Output of a DFT surrogate for real and hypothetical materials (not calculations)

- Ca2IrPdZn (space group Pmc21): ML-DFT (r2SCAN) interband ε2 (3 eV) 10
- TiZnBiMo$_{2}$O$_{11}$ (space group P$\bar{3}$1m, trigonal): ML-r2SCAN+U interband ε2 (3 eV) 3.0
- Al$_{11}$Ga$_{6}$Hg$_{2}$Rh$_{3}$ (space group Cmcm, orthorhombic): ML-DFT (r2SCAN) interband ε2 (3 eV) 21
- Sc$_{6}$RhAl$_{2}$ (space group P$\bar{6}$2m, hexagonal): ML-DFT (r2SCAN) interband ε2 (3 eV) 11
- Y$_{4}$S$_{2}$AsP (space group P2/m, monoclinic): ML-r2SCAN+rVV10 interband ε2 (3 eV) 4.8
- NbY$_{2}$B (space group Cmcm, orthorhombic): ML-DFT (r2SCAN) interband ε2 (3 eV) 12
- ScSi$_{4}$ (space group P$\bar{3}$m1, trigonal): ML-DFT (r2SCAN) interband ε2 (3 eV) 19
- TaNb$_{6}$Co$_{6}$ (space group R$\bar{3}$m, rhombohedral): ML-DFT (r2SCAN) interband ε2 (3 eV) 22
- Y2Mg2TiGa4Mo6 (space group I4/mmm): ML-DFT (r2SCAN) interband ε2 (3 eV) 20
- Sr2SmNi12Sb3 (space group R-3m): ML-DFT (r2SCAN) interband ε2 (3 eV) 9
- PdIrCu (space group Imma, orthorhombic): ML-DFT (r2SCAN) interband ε2 (3 eV) 14
- Ir$_{5}$Ge$_{3}$ (space group Pbam, orthorhombic): ML-DFT (r2SCAN) interband ε2 (3 eV) 18
- Sc$_{3}$SeS$_{3}$ (space group Cm, monoclinic): ML-DFT (r2SCAN) interband ε2 (3 eV) 3.7
- Pd$_{2}$HfGa (space group Pmmn, orthorhombic): ML-DFT (r2SCAN) interband ε2 (3 eV) 14
- Ti$_{2}$IrAs (space group R$\bar{3}$m, rhombohedral): ML-r2SCAN+rVV10 interband ε2 (3 eV) 19
- SrMgAs2 (space group I4/mmm): ML-DFT (r2SCAN) interband ε2 (3 eV) 3.7
- Hf$_{4}$Rh$_{5}$Mn (space group P4/mmm, tetragonal): ML-DFT (r2SCAN) interband ε2 (3 eV) 11
- InCrTe$_{4}$ (space group C2/m, monoclinic): ML-r2SCAN+rVV10 interband ε2 (3 eV) 13
- La$_{6}$In$_{5}$Sb (space group Immm, orthorhombic): ML-DFT (r2SCAN) interband ε2 (3 eV) 10
- Sr$_{3}$Ni$_{4}$Zn (space group Pmmm, orthorhombic): ML-DFT (r2SCAN) interband ε2 (3 eV) 10
- Ca$_{2}$RhB$_{10}$ (space group Pbam, orthorhombic): ML-DFT (r2SCAN) interband ε2 (3 eV) 9
- AlInGaNiRh$_{12}$ (space group R$\bar{3}$, rhombohedral): ML-DFT (r2SCAN) interband ε2 (3 eV) 14
- Sr$_{3}$CuZn$_{8}$ (space group R3m, rhombohedral): ML-DFT (r2SCAN) interband ε2 (3 eV) 8
- Cr$_{2}$Al$_{3}$ (space group P4/m, tetragonal): ML-DFT (r2SCAN) interband ε2 (3 eV) 17